Estimates, from a fitted model

Columns: ML-estimated volume per atom [Å³]; ML-estimated fusion temperature [K]; ML-estimated heat of formation [eV/atom]; ML-estimated bulk modulus [GPa]
CuPbAuS3 21.8 890 -0.25 47.6
C4N5S3I3 22.3 410 0.48 10.3
ZnBaSiH2O5 11.88 1200 -2.37 65
Ba3SnRb2F12 17.96 1200 -3.58 40.3
PdPbBr6 30.5 550 -0.58 19.1
Ba2GeSe2S2 28.9 1400 -1.66 32.2
Mn2K3AsC14N18 16.46 710 0.07 26.1
NiCs3I4NO3 34.7 730 -1.11 14.3
Sn8Fe4Sm 19.62 1200 -0.18 90
MgPH6NS5 15.85 580 -0.53 15.9
orthorhombic BaAl0.12Ga1.88B2O7 [No. 63] 12.16 1500 -2.71 79
MnH4NO4 9.44 550 -0.87 25.2
Ba0.1Sr0.9AgP 23.6 1400 -0.81 59
EuRbGeS4 26.4 1100 -1.37 26.5
Mg1.4Mn0.6Sn 21.4 1000 -0.20 52
Ga9Rb10H25 19.33 540 -0.26 12.7
SnIr2Gd 18.73 2000 -0.66 156
cubic Sn7Pt8Mg21C12 [No. 225] 15.77 1500 -0.34 102
SiC10W2Cl2O10 18.47 830 -0.86 20.1
La4Er2S9 23.9 1900 -2.42 76
Eu4NdBrO7 16.22 2100 -3.38 111
KNiCO3F 12.46 1200 -1.91 61
H5Si8N2OF3 14.80 690 -0.98 23.2
TlLaSiO4 15.76 1400 -2.92 65